Estimates for ideal, clean interfaces

estimated r²SCAN+rVV10 predicts that BaHBr(001) (P4/nmm)/AgScO2(01-12) (R-3m) has a work of separation of 0.41 J/m².
estimated r²SCAN+rVV10 gives BaS(100) (Fm-3m)/K2Se(111) (Fm-3m) a work of separation of 0.38 J/m².
estimated r²SCAN+rVV10 predicts that VIr3(110) (Pm-3m)/Y3Ge5(010) (Fdd2) has a work of separation of 3.74 J/m².
estimated r²SCAN+rVV10 predicts that Ga2O3(01-12) (R-3c)/AgScO2(0001) (R-3m) has a work of separation of 1.1 J/m².
estimated r²SCAN+rVV10 predicts that P4/mmm TiAl(001) on Pnma TiSi(210) has a work of separation of 3.95 J/m².
estimated r²SCAN+rVV10 gives YCu5(0001) (P6/mmm)/CaCO3(0001) (R-3c) (remark: this method failed a lab check: work of separation) a work of separation of 0.95 J/m².
estimated r²SCAN+rVV10 gives CuAlS2(110) (I-42d)/InTaO4(010) (P2/c) a work of separation of 1.17 J/m².
estimated r²SCAN+rVV10 predicts that Hf2Si(001) (I4/mcm)/ThSe(100) (Fm-3m) has a work of separation of 2.16 J/m².
estimated r²SCAN+rVV10 predicts that P6222 NbGe2(0001) on C2/c Nb2O5(100) (remark: this method failed a lab check: work of separation) has a work of separation of 1.37 J/m².
estimated r²SCAN+rVV10 gives Pnma Ni2Si(001) on Pnnm Zr2Se(110) a work of separation of 3.88 J/m².
estimated r²SCAN+rVV10 gives TbTe(100) (Fm-3m)/BAs(100) (F-43m) (remark: this method failed a lab check: work of separation) a work of separation of 1.28 J/m².
estimated r²SCAN+rVV10 gives P42/mnm Ti2N(210) on Pm-3m CsAu(110) (remark: this method failed a lab check: work of separation) a work of separation of 1.43 J/m².